ZrAlOxNy glass (Zr:Al = 88:12, O:N = 30:70) / ML-r²SCAN with HSE06's shift (remark: a learned potential made the glass; this method failed a lab check) / estimated Tauc gap: 2.81 eV
Si0.55Ti0.26Zr0.12In0.07O1.965 glass / ML-r²SCAN with HSE06's shift (remark: a learned potential made the glass; this method failed a lab check) / estimated Tauc gap: 4.61 eV
Si0.07Sb0.14Te0.75Se0.04 glass / ML-r²SCAN with HSE06's shift (remark: a learned potential made the glass; this method failed a lab check) / estimated Tauc gap: 0.63 eV
Ge0.53Se0.47 glass / ML-r²SCAN with HSE06's shift (remark: a learned potential made the glass; this method failed a lab check) / estimated Tauc gap: 0.72 eV
amorphous Ta64Ga29B7 oxide / ML-r²SCAN with HSE06's shift (remark: a learned potential made the glass; this method failed a lab check) / estimated Tauc gap: 4.83 eV
amorphous Y54Si30Ti16 oxide / ML-r²SCAN with HSE06's shift (remark: a learned potential made the glass; this method failed a lab check) / estimated Tauc gap: 4.59 eV
amorphous As21Sb27Se52 / ML-r²SCAN with HSE06's shift (remark: a learned potential made the glass; this method failed a lab check) / estimated Tauc gap: 1.25 eV
amorphous Hf48Mo35Ta10B7 oxide / ML-r²SCAN with HSE06's shift (remark: a learned potential made the glass; this method failed a lab check) / estimated Tauc gap: 4.07 eV
amorphous Hf58Li34Si8 oxide / ML-r²SCAN with HSE06's shift (remark: a learned potential made the glass; this method failed a lab check) / estimated Tauc gap: 5.67 eV
Si0.46Y0.2Al0.18Sc0.16O1.73 glass / ML-r²SCAN with HSE06's shift (remark: a learned potential made the glass; this method failed a lab check) / estimated Tauc gap: 6.21 eV
amorphous La78Hf22 oxide / ML-r²SCAN with HSE06's shift (remark: a learned potential made the glass; this method failed a lab check) / estimated Tauc gap: 5.10 eV
Al0.22Sb0.16Te0.62 glass / ML-r²SCAN with HSE06's shift (remark: a learned potential made the glass; this method failed a lab check) / estimated Tauc gap: 1.03 eV
HfAlOxNy glass (Hf:Al = 77:23, O:N = 65:35) / ML-r²SCAN with HSE06's shift (remark: a learned potential made the glass; this method failed a lab check) / estimated Tauc gap: 3.68 eV
Ta0.53W0.47O2.735 glass / ML-r²SCAN with HSE06's shift (remark: a learned potential made the glass; this method failed a lab check) / estimated Tauc gap: 4.11 eV
Ba0.82Se0.18 glass / ML-r²SCAN with HSE06's shift (remark: a learned potential made the glass; this method failed a lab check) / estimated Tauc gap: 2.07 eV
B0.55Ta0.38Sc0.07O1.88 glass / ML-r²SCAN with HSE06's shift (remark: a learned potential made the glass; this method failed a lab check) / estimated Tauc gap: 5.06 eV
Al0.63Sr0.2Zr0.13W0.04O1.525 glass / ML-r²SCAN with HSE06's shift (remark: a learned potential made the glass; this method failed a lab check) / estimated Tauc gap: 5.04 eV
amorphous Si91Mo9 oxide / ML-r²SCAN with HSE06's shift (remark: a learned potential made the glass; this method failed a lab check) / estimated Tauc gap: 5.08 eV
Na0.54B0.46O0.96 glass / ML-r²SCAN with HSE06's shift (remark: a learned potential made the glass; this method failed a lab check) / estimated Tauc gap: 5.55 eV
W0.3Te0.14S0.56 glass / ML-r²SCAN with HSE06's shift (remark: a learned potential made the glass; this method failed a lab check) / estimated Tauc gap: 1.77 eV
HfYOxNy glass (Hf:Y = 91:9, O:N = 59:41) / ML-r²SCAN with HSE06's shift (remark: a learned potential made the glass; this method failed a lab check) / estimated Tauc gap: 3.39 eV
amorphous Ga38Sb17Sn14Te31 / ML-r²SCAN with HSE06's shift (remark: a learned potential made the glass; this method failed a lab check) / estimated Tauc gap: 0.41 eV
Zr0.78Ta0.14Ba0.08O1.99 glass / ML-r²SCAN with HSE06's shift (remark: a learned potential made the glass; this method failed a lab check) / estimated Tauc gap: 5.02 eV
Si0.78Al0.22O1.89 glass / ML-r²SCAN with HSE06's shift (remark: a learned potential made the glass; this method failed a lab check) / estimated Tauc gap: 6.88 eV
SiAlOxNy glass (Si:Al = 73:27, O:N = 50:50) / ML-r²SCAN with HSE06's shift (remark: a learned potential made the glass; this method failed a lab check) / estimated Tauc gap: 5.18 eV
amorphous Ta97Ca3 oxide / ML-r²SCAN with HSE06's shift (remark: a learned potential made the glass; this method failed a lab check) / estimated Tauc gap: 4.66 eV
Hf0.85Te0.15O2 glass / ML-r²SCAN with HSE06's shift (remark: a learned potential made the glass; this method failed a lab check) / estimated Tauc gap: 4.39 eV
amorphous Hf45Zr29Al26 oxynitride with 41% N / ML-r²SCAN with HSE06's shift (remark: a learned potential made the glass; this method failed a lab check) / estimated Tauc gap: 3.44 eV
amorphous Ge32In17Te51 / ML-r²SCAN with HSE06's shift (remark: a learned potential made the glass; this method failed a lab check) / estimated Tauc gap: 0.41 eV
amorphous Fe86Nb11Al3 oxide / ML-r²SCAN with HSE06's shift (remark: a learned potential made the glass; this method failed a lab check) / estimated Tauc gap: 3.89 eV
amorphous As44Ge16Ta40 / ML-r²SCAN with HSE06's shift (remark: a learned potential made the glass; this method failed a lab check) / estimated Tauc gap: 2.12 eV
amorphous Si53B24Sc23 oxide / ML-r²SCAN with HSE06's shift (remark: a learned potential made the glass; this method failed a lab check) / estimated Tauc gap: 6.28 eV